Estimated by a model fitted to DFT

* 3C-silicon carbide, aluminum-on-silicon substitution complexed with a vanadium-on-silicon substitution: ML-hybrid DFT (HSE06) (remark: shallow levels aren't counted) (0/-1) CTL above the VBM 1.57 eV
* TiO2 (P42/mnm), F migration by the interstitial mechanism, rutile, charge -1: ML-DFT (r2SCAN) migration barrier 0.5 eV